Surrogate-model predictions

[ML-r2SCAN+rVV10] rhombohedral CuRhO2 (01-12) with an orthorhombic Mg2SiO4 (100) overlayer: work per unit area to separate the interface into two free surfaces = 1.5 J/m²
[ML-r2SCAN+rVV10] P63/mmc Pm(0001) on Fm-3m Li3Sb(110) (remark: this method failed a lab check: work of separation): work per unit area to separate the interface into two free surfaces = 1.3 J/m²
[ML-r2SCAN+rVV10] Fm-3m TiC(100) on Cmc21 WP2(021): work per unit area to separate the interface into two free surfaces = 1.6 J/m²
[ML-r2SCAN+rVV10] monoclinic Ag2SiS3 (10-1) with an orthorhombic Hf3AlN (001) overlayer (remark: this method failed a lab check: work of separation): work per unit area to separate the interface into two free surfaces = 2.4 J/m²
[ML-r2SCAN+rVV10] TaN (10-10) [P-6m2] with a cubic MgPd (111) overlayer: work per unit area to separate the interface into two free surfaces = 1.9 J/m²
[ML-r2SCAN+rVV10] cubic Rb2O (110) with a 3C-Ag (100) overlayer (remark: this method failed a lab check: work of separation): work per unit area to separate the interface into two free surfaces = 0.7 J/m²
[ML-r2SCAN+rVV10] cubic ZrO2 (111) with a cubic InSb (111)A overlayer: work per unit area to separate the interface into two free surfaces = 0.5 J/m²
[ML-r2SCAN+rVV10] cubic HoTl (111) with a face-centered cubic Au (100) overlayer: work per unit area to separate the interface into two free surfaces = 2.7 J/m²
[ML-r2SCAN+rVV10] orthorhombic TlF (001) with a tetragonal InGaAs2 (100) [zincblende (110)] overlayer: work per unit area to separate the interface into two free surfaces = 0.4 J/m²
[ML-r2SCAN+rVV10] Cmcm TiSi2(001) on Fm-3m Al(110): work per unit area to separate the interface into two free surfaces = 1.8 J/m²
[ML-r2SCAN+rVV10] cubic HfW2 (100) with a tetragonal TiAl3 (001) overlayer: work per unit area to separate the interface into two free surfaces = 4.9 J/m²
[ML-r2SCAN+rVV10] vacancy-ordered double perovskite Cs2ZrCl6 (110) with a hexagonal Nb3Te4 (10-10) overlayer (remark: this method failed a lab check: work of separation): work per unit area to separate the interface into two free surfaces = 0.6 J/m²
[ML-r2SCAN+rVV10] hexagonal SrAg5 (10-10) with an α-Ga (100) overlayer: work per unit area to separate the interface into two free surfaces = 1.7 J/m²
[ML-r2SCAN+rVV10] I41md NbP(101) on P-4m2 AlInP2(100) [zincblende (110)] (remark: this method failed a lab check: work of separation): work per unit area to separate the interface into two free surfaces = 1.7 J/m²
[ML-r2SCAN+rVV10] tetragonal Zr2Si (001) with a C11b TaNi2 (001) overlayer: work per unit area to separate the interface into two free surfaces = 4.2 J/m²
[ML-r2SCAN+rVV10] R-3m PtCoO2(0001) on I4/mcm Ba3SiO5(001) (remark: this method failed a lab check: work of separation): work per unit area to separate the interface into two free surfaces = 1.6 J/m²